## AuPd20Cd3Mn8 (space group C2)
ML-DFT (r2SCAN) results
plasma frequency: 3.32 eV

## Eu4SiTe3 (space group P2/c)
ML-r2SCAN+rVV10 results
plasma frequency: 0.76 eV

## Ce9HfZr2O3 (space group Pban)
ML-DFT (r2SCAN) results
plasma frequency: 1.86 eV

## Sr2Ag4In3Ga (space group Pm)
ML-DFT (r2SCAN) results
plasma frequency: 4.73 eV